Estimates, from a fitted model

Columns: ML-estimated C11 [GPa]; ML-estimated bulk modulus [GPa]; ML-estimated Young modulus [GPa]; ML-estimated melting point [K]
Mn0.16Ni0.84: 227, 169, 215, 1632
Hf0.7Y0.3O1.909: 327, 174, 238, 2693
SmFeAgSe3: 89, 54, 60, 1287
ZrMnAl3: 230, 118, 197, 1604
MgZr: 98, 63, 80, 1316
Hf0.8Sc0.2O1.909: 349, 191, 255, 2569
Y2V2Sb2O11: 232, 138, 171, 1771
Ir0.59Au0.41: 381, 256, 228, 1740
Nd3Ti2BrO8: 228, 122, 161, 1988
CaPdF4: 114, 79, 88, 1216
Mn2.43Fe0.47Ca0.12Al1.98Si3Cl0.72O11.28: 262, 154, 193, 1632
AlCoO3: 443, 237, 356, 1918
Ti2Mg: 138, 78, 104, 1427
YbGa3: 123, 70, 102, 1070
Ce0.2Gd0.8: 58, 32.8, 49.5, 1335
SmSc3Cd3Ni12: 198, 134, 163, 1451